Approximate values from a learned model (not simulated directly).

monoclinic InSe₃Si (space group C2/m) | ML-r2SCAN and r2SCAN+rVV10 | static dielectric constant: 13.8
monoclinic Br₁₃CuMn₂Rb₄Sn₂ (space group P2₁) | ML-r2SCAN+rVV10 | static dielectric constant: 14.1
monoclinic CaO₂₀P₇Y (space group C2/c) | ML-r2SCAN meta-GGA | static dielectric constant: 5.85
triclinic As₄Bi₂GeO₁₃Ti (space group P1) | ML-HSE06 hybrid DFT | static dielectric constant: 14.5
orthorhombic O₄SeSr (space group Pbcn) | ML-r2SCAN meta-GGA | static dielectric constant: 8.0
tetragonal ordered MgTe₀.₇₅S₀.₂₅ (space group P4̄m2) | ML-r2SCAN, with HSE06's ε∞ | static dielectric constant: 7.2
tetragonal BaCa₁₀F₁₄Fr₂Se₅ (space group P4mm) | ML-r2SCAN meta-GGA | static dielectric constant: 11.2
tetragonal Al₂MgS₄ (space group P4̄2₁m) | ML-r2SCANh | static dielectric constant: 6.6
monoclinic CaO₄Te (space group P2₁/c) | ML-r2SCAN meta-GGA | static dielectric constant: 11.9
trigonal STe₂Zn₃ (space group P3m1) | ML-r2SCAN and r2SCAN+rVV10 | static dielectric constant: 10.2
trigonal Al₄Ge₅Se₁₂SnTe (space group P3m1) | ML-HSEsol | static dielectric constant: 20.0
Si3Ni2TeH4O12 (space group P-1) | ML-r2SCAN and HSE06 | static dielectric constant: 6.7
triclinic CoCu₂H₁₀N₄O₈ (space group P1̄) | ML-r2SCAN+U+rVV10 and HSE06 | static dielectric constant: 5.27
MgSnN2 (space group Pna21) | ML-r2SCANh | static dielectric constant: 9.1
orthorhombic As₂O₃STe₆Zn₃ (space group P2₁2₁2) | ML-r2SCAN and r2SCAN+rVV10 | static dielectric constant: 14.7
monoclinic NiP₂S₆Zn (space group C2) | ML-HSE06+D3 | static dielectric constant: 10.5
Cr3FeGe2O8 (space group Pmc21) | ML-r2SCAN+U, with HSE06's ε∞ | static dielectric constant: 10.9
cubic BCsF₆RbTl (space group F4̄3m) | ML-r2SCAN meta-GGA | static dielectric constant: 9.3
rhombohedral Se₅TeW₃ (space group R3m) | ML-r2SCAN+rVV10 and HSE06 | static dielectric constant: 12.4
Gd3AsO7 (space group Pnma) | ML-r2SCAN meta-GGA | static dielectric constant: 20.1
orthorhombic O₅Si₂Sr (space group Cmce) | ML-r2SCANh | static dielectric constant: 11.6
Rb2KZrSeClF4 (space group I4mm) | ML-DFT (PBEsol) | static dielectric constant: 7.7
trigonal BaCd₂O₃ (space group P3̄m1) | ML-r2SCAN meta-GGA | static dielectric constant: 26.5
triclinic Cr₂HNaO₇Zn (space group P1̄) | ML-r2SCAN meta-GGA | static dielectric constant: 8.6